ML-r2SCAN, without spin-orbit coupling, over all directions predicts that TiPN$_3$ (C2/c) has an effective mass of electrons of 1.25 m_e.
ML-r2SCAN+rVV10 gives Lu$_2$Cs$_3$Cl$_9$ (R$\bar{3}$c) a ΔE$_f$ of -2.60 eV per atom.
ML-r2SCAN+U+rVV10 predicts that MnLiK$_2$Cl$_6$ (C2/m) has a hole mass of 2.89 m_e.
ML-r2SCAN meta-GGA predicts that a GaTl$_2$AlSi$_2$O$_8$(010) slab (Pbca) has a surface energy per unit area of 0.53 J/m^2.
ML-r2SCAN meta-GGA gives K$_3$NS$_2$O$_6$·H$_2$O (P$\bar{1}$) a clamped-ion permittivity ε$_∞$ computed with the r2SCAN functional of 2.25.
ML-r2SCAN meta-GGA gives amorphous Sn$_{19}$Si$_{9.3}$Hf$_5$O$_{66.7}$ (remark: a learned potential made the glass) an ε(0) of 11.6.
ML-r2SCAN meta-GGA predicts that BDyO₅Ti (#15) has a hole mass of 2.36 m_e.
ML-HSE06+SOC gives the junction between SiGe (Ge content 40.625%) and SiGe (Ge content 81.25%) grown on Si(001) (remark: this method failed a lab check) a barrier height for electrons going from Si$_{0.59375}$Ge$_{0.40625}$ to Si$_{0.1875}$Ge$_{0.8125}$ of 0.17 eV.
ML-r2SCAN meta-GGA gives the a-SiO$_2$/a-HfO$_2$ interface with Ga–Sc oxide interlayer (cation ratio 75:25) (remark: a learned potential made the glass; this method failed a lab check; the HfO2 is largely crystalline) a threshold voltage shift of 0.048 V.
ML-r2SCAN+rVV10 gives Ag$_8$Ce$_4$CaBa$_3$Br$_{32}$ (P2$_1$) an effective mass of electrons of 48 m_e.
ML-r2SCAN meta-GGA predicts that amorphous Si–Ti–O–N (26.5 at.% Si, 7.9 at.% Ti, 59 at.% O and 6.6 at.% N) (remark: a learned potential made the glass) has a formation energy per atom of -2.72 eV per atom.
ML-r2SCAN+rVV10 gives a Ga$_4$La$_5$Se(001) slab (Immm) a vacuum work function of 2.56 eV.